Machine-learning estimates for real and hypothetical materials (not first-principles results).

compound & symmetry & system & theory & remark & result \\
\hline
amorphous Co74B19O7 (at.%) & - & - & ML-r2SCAN & a learned potential made the glass; the modulus is about 15% above a fully relaxed glass's & modulus of elasticity 168 GPa \\
Al0.3125Ga0.6875As0.8125P0.1875/In0.75Al0.25P on GaSb(001) & - & - & ML-HSE06 + spin-orbit coupling & this method failed a lab check & conduction-band offset (In0.75Al0.25P minus Al0.3125Ga0.6875As0.8125P0.1875) 0.22 eV \\
bilayer Ta2CoS6 & - & - & ML-r²SCAN+rVV10 & this method failed a lab check & interlayer separation energy 0.346 J m-2 \\
RbKPtS2 & Cmmm & - & ML-r²SCAN+rVV10 & - & effective hole mass 1.44 m_0 \\
NiDy4Te3 & Cmmm & - & ML-r²SCAN+rVV10 & 4f levels left out & estimated E_gap 0.00 eV \\
BeBr2 (beryllium bromide) & R-3m & - & ML-r²SCAN+rVV10 & - & estimated E_gap 5.50 eV \\
Ba6Sr2Sn3As10 & P4/mmm & (001) surface & ML-RPBE & - & adsorption energy of atomic hydrogen at the GGA-RPBE level 0.16 eV \\
Fm-3m Rh(100) on Fm-3m MnSe(100) & - & - & ML-r²SCAN+rVV10 & this method failed a lab check & work of interfacial separation 2.56 J m-2 \\
Mg5Al4Hg3Se8O6 & Pmmm & - & ML-r²SCAN+rVV10 & without LO-TO splitting & maximum zone-center phonon frequency (no LO-TO splitting) 805 1/cm \\
SrCuZr4O10 & Pm & - & ML-r²SCAN+U & - & estimated E_gap 1.99 eV \\
Ba4Hf3Sn3O16 & P1 & - & ML-r2SCAN & - & ε(0) 22.5 \\
LiCo2Rh & Pm & - & ML-r2SCAN & - & estimated E_gap 0.00 eV \\
CsRbSc2O4 & P4mm & - & ML-r²SCAN+rVV10 & - & estimated E_gap 3.91 eV \\
BaO2Zn2In2 & R-3m & - & ML-r2SCAN & - & bulk elastic modulus 62 GPa \\
PbSnTe2 & R-3m & As_i & an ML model of the study of a defect (r²SCAN+rVV10, against HSE06's band edges) & further charges may be stable & defect formation energy (DFE) with E_F at the center of the band gap, under defect-favoring growth conditions 1.65 eV \\
Sc3HfIr & C2/m & - & ML-r2SCAN & - & estimated E_gap 0.00 eV \\